ML-r²SCAN+rVV10 gives the MgF2(100) (P4_2/mnm)/SrS(100) (Fm-3m) interface a potential step due to the interface dipole of 1.06 eV.
ML-r²SCAN+rVV10 gives the Hf(10-10) (P6_3/mmc)/SnS2(0001) (P-3m1) interface a potential step due to the interface dipole of -1.68 eV.
ML-r²SCAN+rVV10 predicts that the AlGaN2(100) (Pmc2_1) [wurtzite (11-20)]/BePtF6(01-12) (R-3) interface has a potential step due to the interface dipole of -2.01 eV.
ML-r²SCAN+rVV10 gives the CaO(100) (Fm-3m)/PbSe(100) (Fm-3m) interface a potential step due to the interface dipole of -1.10 eV.